Learned estimates of DFT results for real and hypothetical materials (not first-principles results).

With ML-r2SCAN with HSE06's shift, we obtain for amorphous Si44Ti38Hf18 oxide (remark: a learned potential made the glass; this method failed a lab check) a RI at 633 nm of 1.87.

With ML-r2SCAN with HSE06's shift, we obtain for amorphous P79Hf21 oxide (remark: a learned potential made the glass; this method failed a lab check) a RI at 633 nm of 1.61.

With ML-r2SCAN with HSE06's shift, we obtain for amorphous 59SiO2–22HfO2–19CaO (mol%) (remark: a learned potential made the glass; this method failed a lab check) a RI at 633 nm of 1.66.

With ML-r2SCAN with HSE06's shift, we obtain for a-Si0.95Al0.05O0.328N1.098 (remark: a learned potential made the glass; this method failed a lab check) a RI at 633 nm of 1.93.

Calculations on amorphous Si47Ca35Nb18 oxide with ML-r2SCAN with HSE06's shift (remark: a learned potential made the glass; this method failed a lab check) yield a RI at 633 nm of 1.73.

Calculations on amorphous Fe43Hf33Si24 oxide with ML-r2SCAN with HSE06's shift (remark: a learned potential made the glass; this method failed a lab check) yield a RI at 633 nm of 1.93.

With ML-r2SCAN with HSE06's shift, we obtain for amorphous 74.2HfO2–25.8Y2O3 (mol%) (remark: a learned potential made the glass; this method failed a lab check) a RI at 633 nm of 2.05.

Calculations on a-Zr0.57La0.25Hf0.18O1.318N0.372 with ML-r2SCAN with HSE06's shift (remark: a learned potential made the glass; this method failed a lab check) yield a RI at 633 nm of 2.30.

With ML-r2SCAN with HSE06's shift, we obtain for amorphous 71.3K2O–13.9In2O3–14.8ZrO2 (mol%) (remark: a learned potential made the glass; this method failed a lab check) a RI at 633 nm of 1.82.

Calculations on amorphous 84.4SiO2–8.3Bi2O3–2.8B2O3–4.4MgO (mol%) with ML-r2SCAN with HSE06's shift (remark: a learned potential made the glass; this method failed a lab check) yield a RI at 633 nm of 1.61.

With ML-r2SCAN with HSE06's shift, we obtain for amorphous 98ZrO2–2Ta2O5 (mol%) (remark: a learned potential made the glass; this method failed a lab check) a RI at 633 nm of 2.21.

With ML-r2SCAN with HSE06's shift, we obtain for amorphous 31.4Al2O3–35TiO2–14.6Nb2O5–19TeO2 (mol%) (remark: a learned potential made the glass; this method failed a lab check) a RI at 633 nm of 2.05.

With ML-r2SCAN with HSE06's shift, we obtain for amorphous 77.1ZnO–11.7In2O3–11.2WO3 (mol%) (remark: a learned potential made the glass; this method failed a lab check) a RI at 633 nm of 2.09.

With ML-r2SCAN with HSE06's shift, we obtain for amorphous Nb54Ga29Ti17 oxide (remark: a learned potential made the glass; this method failed a lab check) a RI at 633 nm of 2.11.

Calculations on a-La0.55Si0.19Al0.15Zr0.11O1.241N0.272 with ML-r2SCAN with HSE06's shift (remark: a learned potential made the glass; this method failed a lab check) yield a RI at 633 nm of 2.05.

With ML-r2SCAN with HSE06's shift, we obtain for amorphous 70.2ZnO–19Ga2O3–10.7WO3 (mol%) (remark: a learned potential made the glass; this method failed a lab check) a RI at 633 nm of 1.98.